Estimates from a network trained on simulations for possibly hypothetical materials:

We ran ML-r²SCAN on Na in Al at 450 K and found that its free energy of segregation to grain boundaries is -0.84 eV.

We ran ML-r²SCAN on Nb in Al at 900 K and found that its free energy of segregation to grain boundaries is -0.36 eV.

When a solid solution of aluminum in tantalum at a temperature of 550 K is calculated with ML-r²SCAN, the free energy of segregation to grain boundaries is -0.62 eV.

We ran ML-r²SCAN on H in Co at 750 K and found that its free energy of segregation to grain boundaries is -0.21 eV.

We ran ML-r²SCAN on Pd in Mo at 800 K and found that its free energy of segregation to grain boundaries is -1.14 eV.

We ran ML-r²SCAN on a solid solution of nitrogen in ruthenium at a temperature of 900 K and found that its free energy of segregation to grain boundaries is -1.08 eV.

We ran ML-r²SCAN on Y in Ti at 600 K and found that its free energy of segregation to grain boundaries is -0.26 eV.

When a solid solution of gold in aluminum at a temperature of 650 K is calculated with ML-r²SCAN, the free energy of segregation to grain boundaries is -0.44 eV.

We ran ML-r²SCAN on a solid solution of rhodium in copper at a temperature of 800 K and found that its free energy of segregation to grain boundaries is -0.13 eV.

When La in Ti at 750 K is calculated with ML-r²SCAN, the free energy of segregation to grain boundaries is -0.42 eV.

When N in hcp Co at 400 K is calculated with ML-r²SCAN, the free energy of segregation to grain boundaries is -0.58 eV.

We ran ML-r²SCAN on a solid solution of nickel in iridium at a temperature of 600 K and found that its free energy of segregation to grain boundaries is -0.22 eV.

We ran ML-r²SCAN on Ru in Al at 800 K and found that its free energy of segregation to grain boundaries is -0.47 eV.

When a solid solution of palladium in cobalt at a temperature of 400 K is calculated with ML-r²SCAN, the free energy of segregation to grain boundaries is -0.32 eV.

When a solid solution of selenium in cobalt at a temperature of 600 K is calculated with ML-r²SCAN, the free energy of segregation to grain boundaries is -0.79 eV.

We ran ML-r²SCAN on Sb-doped hcp-Co at 800 K and found that its free energy of segregation to grain boundaries is -0.58 eV.

We ran ML-r²SCAN on a solid solution of tantalum in rhodium at a temperature of 400 K and found that its free energy of segregation to grain boundaries is -0.20 eV.

When a solid solution of gold in titanium at a temperature of 600 K is calculated with ML-r²SCAN, the free energy of segregation to grain boundaries is -0.34 eV.

When a solid solution of iodine in copper at a temperature of 850 K is calculated with ML-r²SCAN, the free energy of segregation to grain boundaries is -1.26 eV.

We ran ML-r²SCAN on a solid solution of sodium in tantalum at a temperature of 800 K and found that its free energy of segregation to grain boundaries is -1.00 eV.

We ran ML-r²SCAN on a solid solution of technetium in aluminum at a temperature of 900 K and found that its free energy of segregation to grain boundaries is -0.27 eV.

We ran ML-r²SCAN on a solid solution of bismuth in titanium at a temperature of 600 K and found that its free energy of segregation to grain boundaries is -0.38 eV.

When a solid solution of chlorine in tungsten at a temperature of 850 K is calculated with ML-r²SCAN, the free energy of segregation to grain boundaries is -2.77 eV.

We ran ML-r²SCAN on Ta in Al at 850 K and found that its free energy of segregation to grain boundaries is -0.31 eV.

When a solid solution of magnesium in copper at a temperature of 700 K is calculated with ML-r²SCAN, the free energy of segregation to grain boundaries is -0.45 eV.

When a solid solution of barium in silver at a temperature of 900 K is calculated with ML-r²SCAN, the free energy of segregation to grain boundaries is -1.29 eV.

When a solid solution of boron in palladium at a temperature of 600 K is calculated with ML-r²SCAN, the free energy of segregation to grain boundaries is -0.33 eV.

We ran ML-r²SCAN on Re in Ti at 550 K and found that its free energy of segregation to grain boundaries is -0.44 eV.

We ran ML-r²SCAN on H-doped hcp-Co at 450 K and found that its free energy of segregation to grain boundaries is -0.19 eV.

When Zr in Ru at 450 K is calculated with ML-r²SCAN, the free energy of segregation to grain boundaries is -0.67 eV.

We ran ML-r²SCAN on a solid solution of tellurium in aluminum at a temperature of 500 K and found that its free energy of segregation to grain boundaries is -1.09 eV.

When Bi in Cu at 400 K is calculated with ML-r²SCAN, the free energy of segregation to grain boundaries is -1.05 eV.